Surrogate-model predictions

A N_C substitution paired with substitutional Sn on the C sublattice in 3C-SiC was studied in estimated HSE06, where its binding energy for E_F pinned at the conduction band's bottom equals 0.26 eV.
Within ML-estimated r2SCAN, Ge migration by the interstitial mechanism in ZrO2 [P42/nmc] (tetragonal, charge +2) is found to have a hopping barrier for long-range diffusion of 1.74 eV.
Within ML-predicted HSE06, Ba substituting Ti and migrating via a Ti vacancy in the -6 charge state in TiO2 (rutile) is found to have a migration enthalpy of 2.11 eV.
Boron replacing a hafnium atom next to nitrogen replacing an oxygen atom in monoclinic HfO2 [P21/c] was studied in ML-HSE06 (remark: shallow levels aren't counted), where its transition level above valence band (+4/+3) equals 0.94 eV.
Ga on Al's site next to interstitial C in wurtzite AlN was studied in ML-predicted HSE06 (remark: shallow levels aren't counted), where its location of ε(+4/+2) above the valence band edge equals 0.68 eV.
Within surrogate HSE06, one Cu atom in an interstitial position immediately neighbouring the In_Al substitutional defect in θ-Al2O3 [C2/m] is found to have a binding energy (positive if they attract) (In_Al(0) + Cu_i(+1) → In_Al–Cu_i(+1)) of 0.11 eV.
Cd on Ga's site next to P on O's site in β-Ga2O3 was studied in estimated HSE06, where its binding energy (positive if they attract) (between neutral defects) equals 2.18 eV.
A complex of substitutional niobium on the scandium sublattice and interstitial nitrogen in bixbyite Sc2O3 was studied in ML-estimated HSE06 (remark: shallow levels aren't counted), where its +5/+4 ionization level above the VBM equals 0.32 eV.
Within estimated HSE06, a vacancy left by a missing O atom paired with Cu on the Y sublattice at nearest-neighbour distance in cubic Y2O3 [Ia-3] is found to have a binding energy (positive if they attract) (Cu_Y(-2) + v_O(0) → Cu_Y–v_O(-2)) of 0.93 eV.
Within ML-estimated r2SCAN, the -1 state of interstitial Al atoms in Si [Fd-3m] (diamond-cubic) is found to have an activation energy for migration of 1.03 eV.
Within ML-HSE06, Ag at a site normally held by Si directly beside Cd occupying one Si site in beta-Si3N4 [P63/m] (remark: shallow levels aren't counted) is found to have a transition level for +1/0 relative to the VBM of 0.11 eV.